# Neural-network predictions for real and hypothetical materials (not simulated directly)

[ML-r²SCAN+rVV10] SrGa2UCl8 (space group P2/m, No. 10): density-of-states mass of conduction electrons = 10.4 m0